| Compound | Symmetry | Method | ε<sub>2</sub>^inter(0.75 eV) |
|---|---|---|---|
| Mg24In3GaSi4 | Cmmm | ML-r²SCAN | 47.3 |
| Th2Mg | I4/mcm | ML-r²SCAN | 92 |
| BaHf2Al2B6Rh | Pbam | ML-r²SCAN | 28.8 |
| Hf2MgZn | P4/mmm | ML-r²SCAN | 37.0 |